# A fitted model's guesses (not first-principles results)

| Compound | Symmetry | Functional | Elastic tensor component C11 [GPa] |
|---|---|---|---|
| Sc4MnCo3 | P4/mmm | ML-DFT-r2SCAN | 166 |
| Ca2Y2O2Te3 | P-1, No. 2 | ML-r2SCAN+rVV10 | 85 |
| ScPdZn3 | Pm-3m | ML-DFT-r2SCAN | 150 |
| CuPtZrSe2 | Cmc2_1, No. 36 | ML-DFT-r2SCAN | 148 |
| Ca2HBr2F | P-4m2, No. 115 | ML-DFT-r2SCAN | 86 |
| Ba2AgZn2 | Immm, No. 71 | ML-DFT-r2SCAN | 43 |
| La2Hf4Ga2Si3GeRh6 | Pm | ML-DFT-r2SCAN | 228 |
| Y4Hf3Te12 | Cc | ML-DFT-r2SCAN | 63 |
| IrW2Pd4P4 | Pm, No. 6 | ML-DFT-r2SCAN | 278 |
| Sr7Sc28Ti35Sn7Ru3 | Pnnm | ML-DFT-r2SCAN | 117 |
| K2NaTlO3 | P21/c | ML-DFT-r2SCAN | 68 |
| Zn2RhHf | C2/m, No. 12 | ML-r2SCAN+rVV10 | 228 |
| Cu4Au | I4/m, No. 87 | ML-DFT-r2SCAN | 212 |
| SiBi2Se2O10 | P1, No. 1 | ML-DFT-r2SCAN | 123 |
| Ca5LaTa3S11 | R-3c, No. 167 | ML-DFT-r2SCAN | 114 |
| Ag4AlF7 | F-43m, No. 216 | ML-DFT-r2SCAN | 82 |
| SrNdMnSiO6 | P-1, No. 2 | ML-r2SCAN+U | 260 |
| Sr11Mn2S13 | Immm, No. 71 | ML-r2SCAN+U | 102 |
| YMgSrAu | F-43m, No. 216 | ML-DFT-r2SCAN | 62 |
| Sc4PSe2 | R-3m | ML-r2SCAN+rVV10 | 143 |
| Y3Mg2ZnGa33 | C2/m, No. 12 | ML-DFT-r2SCAN | 96 |
| CaFe2O4-type BaLa2O4 | - | ML-DFT-r2SCAN | 145 |
| Y4Cu8IrRhAu6 | P4mm, No. 99 | ML-DFT-r2SCAN | 165 |
| Tm3Co2Ge4 | C2/m | ML-DFT-r2SCAN | 182 |
| Mg3Mn5Zn3Fe2F26 | P-1, No. 2 | ML-r2SCAN+U and HSE06 | 144 |
| Mg5Al8Co7P | Pm | ML-DFT-r2SCAN | 188 |
| Ag4Bi3ErS8 | R-3m, No. 166 | ML-DFT-r2SCAN | 113 |
| Ga4Ti3O12 | Pc, No. 7 | ML-DFT-r2SCAN | 316 |
| KNa3O4 | C2, No. 5 | ML-DFT-r2SCAN | 83 |
| YErTmBiF12 | C2 | ML-r2SCAN+U | 135 |
| Sb5H4IClCuN | P2_1/c, No. 14 | ML-r2SCAN+rVV10 | 36 |
| HfNi5Ga | P4/mmm | ML-DFT-r2SCAN | 249 |